Estimates from a network trained on simulations for possibly hypothetical materials

[ML-r2SCAN+rVV10 with HSE06 band edges] cubic ZrW₂(100) deposited on hexagonal CdSe(101̄0) (remark: this method failed a lab check): electron barrier = -0.1 eV
[ML-HSE06 hybrid DFT] MgInAlZrAs4 [I-4]: estimated band gap = 1.7 eV